- Pu2FeOs3Si4 (P-4m2): ML-r2SCAN size of the spin polarisation at Fermi level 0.7 %
- C₁₆H₁₄Br₂Fe₄ (P1̄, no. 2): ML-r²SCAN+rVV10 shifted to the HSE06 gap birefringence at 589 nm 0.207